Estimates from a network trained on simulations (not simulated directly)

Calculations on CuZn2N2H8Cl2 (P-1) with ML-r2SCAN with spin–orbit coupling yield a linear spin-splitting coefficient of the conduction band of 0.0000 eV Å. With ML-r2SCAN with spin–orbit coupling, we obtain for V₃O₄ (I4₁/amd) a linear spin-splitting coefficient of the conduction band of 0.0000 eV Å. Calculations on BaYAgTe3 (Cmcm) with ML-r2SCAN with spin–orbit coupling yield a linear spin-splitting coefficient of the conduction band of 0.0000 eV Å. With ML-r2SCAN with spin–orbit coupling, we obtain for GaGe₃H₁₁C₉O₇ (Pm) a linear spin-splitting coefficient of the conduction band of 0.0803 eV Å. With ML-r2SCAN with spin–orbit coupling, we obtain for ZnCsPS₄ (P2₁/c) a linear spin-splitting coefficient of the conduction band of 0.0000 eV Å. With ML-r2SCAN with spin–orbit coupling, we obtain for LaRb₃Sb₂O₆ (P-3m1) a linear spin-splitting coefficient of the conduction band of 0.0000 eV Å. Calculations on ThTl₂Br₆ (C2/c) with ML-r2SCAN with spin–orbit coupling yield a linear spin-splitting coefficient of the conduction band of 0.0000 eV Å. Calculations on C₁₄H₈N₂O₈ (P-1) with ML-r2SCAN with spin–orbit coupling yield a linear spin-splitting coefficient of the conduction band of 0.0000 eV Å. With ML-r2SCAN with spin–orbit coupling, we obtain for Sr₃AsP (P2₁/c) a linear spin-splitting coefficient of the conduction band of 0.0000 eV Å. Calculations on Sb4O5Cl2 (P21/c) with ML-r2SCAN with spin–orbit coupling yield a linear spin-splitting coefficient of the conduction band of 0.0000 eV Å. Calculations on KTlInBr₃ (P2₁/m) with ML-r2SCAN with spin–orbit coupling yield a linear spin-splitting coefficient of the conduction band of 0.0000 eV Å. With ML-r2SCAN with spin–orbit coupling, we obtain for orthorhombic lithium titanium oxyphosphate a linear spin-splitting coefficient of the conduction band of 0.0000 eV Å. Calculations on SnAgF₃ (P-1) with ML-r2SCAN with spin–orbit coupling yield a linear spin-splitting coefficient of the conduction band of 0.0000 eV Å. With ML-r2SCAN with spin–orbit coupling, we obtain for AgRb₃S₂ (R-3c) a linear spin-splitting coefficient of the conduction band of 0.0000 eV Å. Calculations on RbAsO₃ (P-1) with ML-r2SCAN with spin–orbit coupling yield a linear spin-splitting coefficient of the conduction band of 0.0000 eV Å. Calculations on ScTlGeS₃ (P2₁/m) with ML-r2SCAN with spin–orbit coupling yield a linear spin-splitting coefficient of the conduction band of 0.0000 eV Å. Calculations on LiTlBaO3 (P21/m) with ML-r2SCAN with spin–orbit coupling yield a linear spin-splitting coefficient of the conduction band of 0.0000 eV Å. Calculations on GaPrCa₂Te₅ (Cmc2₁) with ML-r2SCAN with spin–orbit coupling yield a linear spin-splitting coefficient of the conduction band of 0.4233 eV Å. Calculations on Cs2ThAs2 (P-3m1) with ML-r2SCAN with spin–orbit coupling yield a linear spin-splitting coefficient of the conduction band of 0.0000 eV Å. With ML-r2SCAN with spin–orbit coupling, we obtain for BiP₃Se₆ (P2₁/m) a linear spin-splitting coefficient of the conduction band of 0.0000 eV Å. With ML-r2SCAN with spin–orbit coupling, we obtain for Ra3WO6 (P21/c) a linear spin-splitting coefficient of the conduction band of 0.0000 eV Å. With ML-r2SCAN with spin–orbit coupling, we obtain for Pd₂Sr₃RaO₆ (Imm2) a linear spin-splitting coefficient of the conduction band of 0.1001 eV Å. With ML-r2SCAN with spin–orbit coupling, we obtain for PbLi₂Cs₂Se₂S₃ (P-3m1) a linear spin-splitting coefficient of the conduction band of 0.0000 eV Å. With ML-r2SCAN with spin–orbit coupling, we obtain for Y₃SF₇ (P3m1) a linear spin-splitting coefficient of the conduction band of 0.0633 eV Å. Calculations on LaLi2SbSe4 (Imma) with ML-r2SCAN with spin–orbit coupling yield a linear spin-splitting coefficient of the conduction band of 0.0000 eV Å. With ML-r2SCAN with spin–orbit coupling, we obtain for magnesium selenite (P-62m) a linear spin-splitting coefficient of the conduction band of 0.0010 eV Å. Calculations on potassium zinc trifluoride (Cmcm) with ML-r2SCAN with spin–orbit coupling yield a linear spin-splitting coefficient of the conduction band of 0.0000 eV Å. With ML-r2SCAN with spin–orbit coupling, we obtain for RhAgLi₂F₆ (Fm-3m) a linear spin-splitting coefficient of the conduction band of 0.0000 eV Å. Calculations on C₈H₁₂BGaIN₄O₂ (C2/m) with ML-r2SCAN with spin–orbit coupling yield a linear spin-splitting coefficient of the conduction band of 0.0000 eV Å. With ML-r2SCAN with spin–orbit coupling, we obtain for Rb₂TeS₄ (C2/m) a linear spin-splitting coefficient of the conduction band of 0.0000 eV Å. Calculations on NbMg₂N₃ (Cmce) with ML-r2SCAN with spin–orbit coupling yield a linear spin-splitting coefficient of the conduction band of 0.0000 eV Å. Calculations on Fr₅HI₄ (I4/mmm) with ML-r2SCAN with spin–orbit coupling yield a linear spin-splitting coefficient of the conduction band of 0.0000 eV Å.